Surrogate-model predictions

α-Al2O3, complex formed by aluminum-site beryllium and fluorine at an interstitial site by ML-HSE06 hybrid DFT → binding energy (positive if they attract) (Be_Al(0) + F_i(0) → Be_Al–F_i(0)) 1.38 eV
alpha-quartz GeO2 (space group P3_121, No. 152), complex formed by germanium-site potassium and copper at an interstitial site by ML-predicted HSE06 hybrid DFT → binding energy (positive if they attract) (Fermi level at the conduction band's bottom) 1.3 eV